Estimates from a network trained on simulations for known or invented materials.

amorphous boron silicon calcium oxide (Si/(B+Si+Ca) = 0.3, Ca/(B+Si+Ca) = 0.15)
functional: ML-r2SCAN
remark: a learned potential made the glass
static dielectric constant: 5.15

amorphous zirconium phosphorus oxide (P/(Zr+P) = 0.31)
functional: ML-r2SCAN
remark: a learned potential made the glass
static dielectric constant: 15.0

amorphous tin aluminum indium oxide (Al/(Sn+Al+In) = 0.35, In/(Sn+Al+In) = 0.26)
functional: ML-r2SCAN
remark: a learned potential made the glass
static dielectric constant: 13.1

amorphous W92Au8 oxide
functional: ML-r2SCAN
remark: a learned potential made the glass
static dielectric constant: 13.0

amorphous silicon phosphorus strontium oxide (P/(Si+P+Sr) = 0.4, Sr/(Si+P+Sr) = 0.17)
functional: ML-r2SCAN
remark: a learned potential made the glass
static dielectric constant: 5.48

amorphous calcium silicon tin oxide (Si/(Ca+Si+Sn) = 0.27, Sn/(Ca+Si+Sn) = 0.16)
functional: ML-r2SCAN
remark: a learned potential made the glass
static dielectric constant: 11.2

amorphous Bi91Ba5Co4 oxynitride with 37% N
functional: ML-r2SCAN
remark: a learned potential made the glass
static dielectric constant: 25.9

amorphous B65Li19Zn16 oxide
functional: ML-r2SCAN
remark: a learned potential made the glass
static dielectric constant: 5.93

amorphous silicon zinc boron oxide (Zn/(Si+Zn+B) = 0.23, B/(Si+Zn+B) = 0.11)
functional: ML-r2SCAN
remark: a learned potential made the glass
static dielectric constant: 5.08

amorphous zirconium aluminum magnesium oxide (Al/(Zr+Al+Mg) = 0.43, Mg/(Zr+Al+Mg) = 0.06)
functional: ML-r2SCAN
remark: a learned potential made the glass
static dielectric constant: 16.6

a-Se-S-As (30 at.% S and 11 at.% As, balance Se)
functional: ML-r2SCAN
remark: a learned potential made the glass
static dielectric constant: 7.33

amorphous zirconium aluminum boron oxide (Al/(Zr+Al+B) = 0.21, B/(Zr+Al+B) = 0.14)
functional: ML-r2SCAN
remark: a learned potential made the glass
static dielectric constant: 17.9

a-Se-In-Te (25 at.% In and 21 at.% Te, balance Se)
functional: ML-r2SCAN
remark: a learned potential made the glass
static dielectric constant: 23.0

a-B-N-O (43 at.% N and 7 at.% O, balance B, 2.838 g/cc)
functional: ML-r2SCAN
remark: a learned potential made the glass
static dielectric constant: 8.2

a-S-Se-As-Ge (26 at.% Se, 14 at.% As and 12 at.% Ge, balance S)
functional: ML-r2SCAN
remark: a learned potential made the glass
static dielectric constant: 7.01

a-Zr-Si-O (cation ratio Zr:Si = 89:11)
functional: ML-r2SCAN
remark: a learned potential made the glass
static dielectric constant: 21.4